Predictions of a model fitted to DFT for known or invented materials (not calculations).

orthorhombic Sr<sub>2</sub>BN<sub>2</sub>F (space group Pnma), strontium-site lithium by ML-r2SCAN with HSE06 band edges (remark: further charges may be stable) => E(0/-1) - E<sub>VBM</sub> 0.8 eV
rhombohedral ScLi<sub>2</sub>IO<sub>6</sub> (space group R3), oxygen-site nickel by ML-r2SCAN with HSE06 band edges (remark: further charges may be stable) => E(0/-1) - E<sub>VBM</sub> 3.6 eV
InGaF6 (space group P-31c), interstitial In by ML-HSE (remark: further charges may be stable) => E(0/-1) - E<sub>VBM</sub> 6.5 eV
monoclinic Cu<sub>3</sub>LiNa<sub>4</sub>P<sub>4</sub>S<sub>12</sub> (space group C2/m), lithium-site vacancy by ML-HSE (remark: further charges may be stable) => E(0/-1) - E<sub>VBM</sub> 0.3 eV
orthorhombic GaZn<sub>2</sub>PN<sub>4</sub> (space group Pmn2<sub>1</sub>), gallium-site chromium by ML-HSE (remark: further charges may be stable) => E(0/-1) - E<sub>VBM</sub> 3.1 eV
rhombohedral CuGeAsS (space group R3m), arsenic-site oxygen by ML-r2SCAN with HSE06 band edges (remark: further charges may be stable) => E(0/-1) - E<sub>VBM</sub> 0.1 eV
hexagonal beryllium telluride (space group P6<sub>3</sub>mc), tellurium-site nitrogen by ML-r2SCAN with HSE06 band edges (remark: further charges may be stable) => E(0/-1) - E<sub>VBM</sub> 0.1 eV
CuZn3InS5 (space group P1), Ni on Zn's site by ML-HSE (remark: further charges may be stable) => E(0/-1) - E<sub>VBM</sub> 1.6 eV
Na2CeMgS4 (space group P2/m), S vacancy by ML-r2SCAN+rVV10 with HSE06 band edges (remark: further charges may be stable) => E(0/-1) - E<sub>VBM</sub> 2.3 eV
orthorhombic scandium niobate (space group Pnc2), scandium-site molybdenum by ML-r2SCAN with HSE06 band edges (remark: further charges may be stable) => E(0/-1) - E<sub>VBM</sub> 4.3 eV
BiSb7Te12 (space group C2/m), Sn on Sb's site by ML-HSE (remark: further charges may be stable) => E(0/-1) - E<sub>VBM</sub> 0.0 eV
Tm3O4Br (space group Cmcm), O vacancy by ML-r2SCAN with HSE06 band edges (remark: further charges may be stable; 4f levels left out) => E(0/-1) - E<sub>VBM</sub> 5.7 eV
monoclinic W<sub>2</sub>BiLaO<sub>9</sub> (space group P2<sub>1</sub>/c), lanthanum-site vacancy by ML-HSE (remark: further charges may be stable) => E(0/-1) - E<sub>VBM</sub> 1.1 eV
orthorhombic SnZrS<sub>3</sub> (space group Pnma), zirconium-site aluminum by ML-r2SCAN+rVV10 with HSE06 band edges (remark: further charges may be stable) => E(0/-1) - E<sub>VBM</sub> 0.1 eV
tetragonal calcium tungsten oxide (space group I4<sub>1</sub>/a), oxygen-site ruthenium by ML-HSE (remark: further charges may be stable) => E(0/-1) - E<sub>VBM</sub> 3.9 eV
trigonal tin(IV) sulfide (space group P-3m1), tin-site silicon by ML-r2SCAN+rVV10 with HSE06 band edges (remark: further charges may be stable) => E(0/-1) - E<sub>VBM</sub> 2.4 eV
rhombohedral GST124 (space group R3m), antimony-site carbon by ML-DD-RSH-CAM (remark: further charges may be stable) => E(0/-1) - E<sub>VBM</sub> 0.0 eV
hexagonal gallium(III) phosphide (space group P6<sub>3</sub>mc), gallium-site manganese by ML-r2SCAN with HSE06 band edges (remark: further charges may be stable) => E(0/-1) - E<sub>VBM</sub> 0.4 eV
tetragonal Zn<sub>3</sub>CdS<sub>4</sub> (space group I-42m), zinc-on-sulfur antisite defect by ML-HSE (remark: further charges may be stable) => E(0/-1) - E<sub>VBM</sub> 2.8 eV
monoclinic AlAgGe<sub>2</sub>O<sub>6</sub> (space group C2/c), aluminum-site hafnium by ML-r2SCAN with HSE06 band edges (remark: further charges may be stable) => E(0/-1) - E<sub>VBM</sub> 3.1 eV
cubic mercuric sulfide (space group F-43m), mercury-site lithium by ML-r2SCAN+rVV10 with HSE06 band edges (remark: further charges may be stable) => E(0/-1) - E<sub>VBM</sub> 0.0 eV
cubic Ga<sub>8</sub>As<sub>7</sub>P (space group F-43m), arsenic-site sulfur by ML-HSE (remark: further charges may be stable) => E(0/-1) - E<sub>VBM</sub> 1.7 eV
CuBS2 (space group I-42d), N on S's site by ML-r2SCAN with HSE06 band edges (remark: further charges may be stable) => E(0/-1) - E<sub>VBM</sub> 0.4 eV
orthorhombic Na<sub>2</sub>KBO<sub>3</sub> (space group Pmmn), oxygen-site nitrogen by ML-r2SCAN with HSE06 band edges (remark: further charges may be stable) => E(0/-1) - E<sub>VBM</sub> 3.3 eV
orthorhombic Nb<sub>2</sub>Cs<sub>5</sub>S<sub>4</sub>Cl<sub>9</sub> (space group Immm), chlorine-site oxygen by ML-r2SCAN+rVV10 with HSE06 band edges (remark: further charges may be stable) => E(0/-1) - E<sub>VBM</sub> 1.2 eV
Pr24InGa7O48 (space group No. 18), N_O defect by ML-r2SCAN with HSE06 band edges (remark: further charges may be stable; 4f levels left out) => E(0/-1) - E<sub>VBM</sub> 1.8 eV
orthorhombic germanium(II) oxide (space group Pca2<sub>1</sub>), oxygen-site carbon by ML-HSE (remark: further charges may be stable) => E(0/-1) - E<sub>VBM</sub> 0.7 eV
monoclinic Ba<sub>2</sub>Al<sub>2</sub>B<sub>4</sub>O<sub>11</sub> (space group C2/c), oxygen-site nitrogen by ML-DD-RSH-CAM (remark: further charges may be stable) => E(0/-1) - E<sub>VBM</sub> 4.6 eV
hexagonal molybdenum(IV) sulfide (space group P6<sub>3</sub>/mmc), sulfur-site fluorine by ML-r2SCAN+rVV10 with HSE06 band edges (remark: further charges may be stable) => E(0/-1) - E<sub>VBM</sub> 1.4 eV
cubic W<sub>9</sub>Ta<sub>2</sub>Nd<sub>8</sub>O<sub>44</sub> (space group P-43m), neodymium-on-tungsten antisite defect by ML-HSE (remark: further charges may be stable; 4f levels left out) => E(0/-1) - E<sub>VBM</sub> 2.5 eV
Ca2TiSnSi2O10 (space group P-1), Nb on Si's site by ML-DD-RSH-CAM (remark: further charges may be stable) => E(0/-1) - E<sub>VBM</sub> 5.9 eV
orthorhombic AgRbSe<sub>4</sub> (space group P2<sub>1</sub>2<sub>1</sub>2<sub>1</sub>), selenium-site hydrogen by ML-r2SCAN+rVV10 with HSE06 band edges (remark: further charges may be stable) => E(0/-1) - E<sub>VBM</sub> 1.0 eV